Properties predicted by machine learning for known or invented materials.

1. MgSnO<sub>3</sub> on top of 4H-SiC: ML-r²SCAN with hybrid band edges (remark: a learned potential made the glass; this method failed a lab check) CBO (MgSnO<sub>3</sub> − 4H-SiC) -1.4 eV